crystal  space group  case  method  result
MnBiSbO6  P42nm  300 K  ML-r2SCAN+U  phonon thermal conductivity of the isotopically pure crystal 5.7 W m⁻¹ K⁻¹
Y3Al3FeMoF24  C2  -  ML-r2SCAN+U  hole effective mass m_p* 47 mₑ